Task: estimate the ML model of a dielectric-dependent hybrid + spin-orbit coupling result for the NaSb0.75Ta0.25O3/PbTiO3 heterojunction (substrate: KTaO3(001)) (remark: this method failed a lab check).
Answer: electron barrier from the first layer into the second 0.35 eV

Task: estimate the ML model of a dielectric-dependent hybrid + spin-orbit coupling result for the KNbO3/Ca0.5Ba0.5HfO3 heterojunction (substrate: SrTiO3(001)) (remark: this method failed a lab check).
Answer: electron barrier from the first layer into the second 2.81 eV

Q: What does an ML model of a dielectric-dependent hybrid + spin-orbit coupling give for the LaSc0.25Al0.75O3/LaScO3 heterojunction (substrate: LaAl0.75Sc0.25O3(001)) (remark: this method failed a lab check)?
A: The electron barrier from the first layer into the second is 0.31 eV.

Task: estimate the ML model of a dielectric-dependent hybrid + spin-orbit coupling result for BaSnO3/CaHf0.25Sn0.75O3 on LSAT(001) (remark: this method failed a lab check).
Answer: electron barrier from the first layer into the second 2.05 eV

Q: What does an ML model of a dielectric-dependent hybrid + spin-orbit coupling give for CaSnO3/La0.5Bi0.5Al0.25In0.75O3 on SrTiO3(001) (remark: this method failed a lab check)?
A: The electron barrier from the first layer into the second is 0.36 eV.

Task: estimate the ML model of a dielectric-dependent hybrid + spin-orbit coupling result for the β-Al1.25In0.5Ga0.25O3/β-Al1.5In0.25Ga0.25O3 heterojunction (substrate: β-Al0.25In0.25Ga1.5O3(010)) (remark: this method failed a lab check).
Answer: electron barrier from the first layer into the second 0.54 eV

Q: What does an ML model of a dielectric-dependent hybrid + spin-orbit coupling give for β-In0.5Ga1.5O3/β-In0.25Ga1.75O3 on β-Ga2O3(−201) (remark: this method failed a lab check)?
A: The electron barrier from the first layer into the second is 0.12 eV.

Task: estimate the ML model of a dielectric-dependent hybrid + spin-orbit coupling result for the SrSn0.75Zr0.25O3/BiScO3 heterojunction (substrate: YInO3(001)) (remark: this method failed a lab check).
Answer: electron barrier from the first layer into the second -0.51 eV

Q: What does an ML model of a dielectric-dependent hybrid + spin-orbit coupling give for the PbHfO3/PbTi0.75Hf0.25O3 heterojunction (substrate: LaInO3(001)) (remark: this method failed a lab check)?
A: The electron barrier from the first layer into the second is -0.87 eV.

Task: estimate the ML model of a dielectric-dependent hybrid + spin-orbit coupling result for the PbSn0.75Hf0.25O3/CaSnO3 heterojunction (substrate: LaSc0.5In0.5O3(001)) (remark: this method failed a lab check).
Answer: electron barrier from the first layer into the second -0.22 eV

Q: What does an ML model of a dielectric-dependent hybrid + spin-orbit coupling give for NaTaO3/SrZrO3 on RbTaO3(001) (remark: this method failed a lab check)?
A: The electron barrier from the first layer into the second is 1.52 eV.

Q: What does an ML model of a dielectric-dependent hybrid + spin-orbit coupling give for the PbHfO3/SrHfO3 heterojunction (substrate: KTaO3(001)) (remark: this method failed a lab check)?
A: The electron barrier from the first layer into the second is 2.17 eV.

Task: estimate the ML model of a dielectric-dependent hybrid + spin-orbit coupling result for the Pb0.5Ba0.5TiO3/BiGaO3 heterojunction (substrate: K0.5Na0.5Ta0.25Nb0.75O3(001)) (remark: this method failed a lab check).
Answer: electron barrier from the first layer into the second 0.68 eV

Task: estimate the ML model of a dielectric-dependent hybrid + spin-orbit coupling result for the LaIn0.5Sc0.5O3/BaSnO3 heterojunction (substrate: BaSnS3(001)) (remark: this method failed a lab check).
Answer: electron barrier from the first layer into the second -3.58 eV

Q: What does an ML model of a dielectric-dependent hybrid + spin-orbit coupling give for La0.5Y0.5ScO3/K0.5Ag0.5NbO3 on SrSnO3(001) (remark: this method failed a lab check)?
A: The electron barrier from the first layer into the second is -3.14 eV.

Q: What does an ML model of a dielectric-dependent hybrid + spin-orbit coupling give for the β-In0.5Al1.5O3/β-Ga1.75In0.25O3 heterojunction (substrate: β-Ga2O3(010)) (remark: this method failed a lab check)?
A: The electron barrier from the first layer into the second is -1.05 eV.